# Learned estimates of DFT results for materials that may not exist

With ML-r2SCAN+rVV10, we obtain for Rb3PaS4 in Cmmm an effective hole mass of 1.43 m₀.
With ML-r2SCAN+U, we obtain for Gd3UO4Cl4 in Pmm2 an effective hole mass of 16.5 m₀.
Calculations on Ag2SnPuBr8 in P-1 with ML-r2SCAN+rVV10 yield an effective hole mass of 1.70 m₀.
Calculations on Li5Nb7Te3S4O37 in P-1 with ML-r2SCAN yield an effective hole mass of 8.9 m₀.
With ML-r2SCAN, we obtain for Be3Si9B36C in R3m an effective hole mass of 0.78 m₀.
Calculations on C19H17NO3 in P-1 with ML-r2SCAN+rVV10 yield an effective hole mass of 10.0 m₀.
Calculations on Y(TeO3)Cl in P2_1/m with ML-r2SCAN yield an effective hole mass of 2.80 m₀.
With ML-r2SCAN, we obtain for Hf3Ti3Ge2O16 in Cc an effective hole mass of 5.0 m₀.
Calculations on C13H12Cl2N4GaSb in P-1 with ML-r2SCAN+rVV10 yield an effective hole mass of 6.9 m₀.
With ML-r2SCAN+rVV10, we obtain for C10H6N2O4S2 in Imm2 an effective hole mass of 4.2 m₀.
With ML-r2SCAN+rVV10, we obtain for HfZrZn4Hg2O10 in Cc an effective hole mass of 2.72 m₀.
Calculations on LaSiN2F in C222_1 with ML-r2SCAN yield an effective hole mass of 1.47 m₀.
With ML-r2SCAN, we obtain for RaSiSe3 in Pnma an effective hole mass of 1.21 m₀.
Calculations on K4AgF5 in I4/m with ML-r2SCAN yield an effective hole mass of 7.0 m₀.
With ML-r2SCAN+rVV10, we obtain for Rb3LiU3S8 in R-3m an effective hole mass of 7.8 m₀.
Calculations on C14H10Ge6 in P-1 with ML-r2SCAN+rVV10 yield an effective hole mass of 3.5 m₀.
Calculations on Y2Tc2O7 in Fd-3m with ML-r2SCAN yield an effective hole mass of 2.81 m₀.
With ML-r2SCAN+rVV10, we obtain for K3Ag3As2 in R3 an effective hole mass of 1.91 m₀.
Calculations on NaAlAs2O7 in P21/c with ML-r2SCAN yield an effective hole mass of 4.9 m₀.
Calculations on Lu2Cr8PoPb7O36 in I-4m2 with ML-r2SCAN yield an effective hole mass of 4.7 m₀.
Calculations on SrCa2Mg4Cd2F18 in Pmma with ML-r2SCAN yield an effective hole mass of 10.8 m₀.
With ML-r2SCAN+rVV10, we obtain for RbDy2CuO4 in Cmcm an effective hole mass of 4.2 m₀.
Calculations on Na2MgCeF8 in I-4m2 with ML-r2SCAN yield an effective hole mass of 4.8 m₀.
With ML-r2SCAN+rVV10, we obtain for NaInSnS4 in I-4 an effective hole mass of 1.84 m₀.